CuLaBaTeS₂ (#63) by ML-r²SCAN+rVV10 -> estimated VBM–CBM gap 1.15 eV